These calculated values have been blurred a little, so none is exact

Within approximate HSE06, the magnesium–chlorine complex (Mg_Zr–Cl_O) in m-O2Zr (remark: the host may rearrange around Cl_O–Mg_Zr(+1)) is found to have a transition level above valence band (+3/+1) of 1.14 eV.

The germanium–beryllium complex (Ge_Si–Be_Si) in 4H-CSi was studied in approximate HSE06, where its binding energy (positive if they attract) (Be_Si(-1) + Ge_Si(0) → Be_Si–Ge_Si(-1)) equals -0.41 eV.

Within approximate HSE06, the chlorine–carbon complex (Cl_O–C_O) in sapphire (Al2O3) (remark: C_O–Cl_O(-1) has rearranged away from the named sites) is found to have a transition level above valence band (0/-1) of 4.34 eV.

The vacancy–scandium complex (V_O–Sc_Hf) in monoclinic HfO2 was studied in approximate HSE06, where its binding energy (positive if they attract) (Sc_Hf(0) + v_O(+2) → Sc_Hf–v_O(+2)) equals 0.49 eV.